## In₉Pd₃S [C2/m, no. 12]
ML-r2SCAN results
absorptive part ε2 of the complex permittivity for 633 nm light: 24.4

## BBeFH₄ [Cmc2₁, no. 36]
ML-r²SCAN+rVV10 results
elastic constant C13: 10 GPa

## MoPd6Ag [P4/mmm]
ML-r2SCAN results
slope of ln(magnetic moment) vs. ln(volume): 4.75

## (101̄3) Bi₄Se₇Si surface [P3̄m1, no. 164]
ML-r2SCAN results
predicted surface band gap: 0.63 eV